Approximate values from a learned model for real and hypothetical materials

## Ca7Zn3Sn2O14 (Fddd)
ML-HSE06 results
optical dielectric constant: 3.49

## GeB2Te4 (No. 166), interstitial H atom
an ML model of the study of a defect (r2SCAN+rVV10, against HSE06's band edges) results
remark: further charges may be stable
E_f(defect) at EF = (EV + EC)/2 for the most favorable chemical potentials: 1.08 eV

## Ti3AlC2/GaN (10-10)
ML-r2SCAN with HSE06 band edges results
remark: this method failed a lab check
φBn: 0.75 eV

## AgLaCa2P4O14 (No. 5), at 300 K
ML-r2SCAN results
lattice thermal conductivity κl in the absence of isotopic disorder: 1.16 W/m-K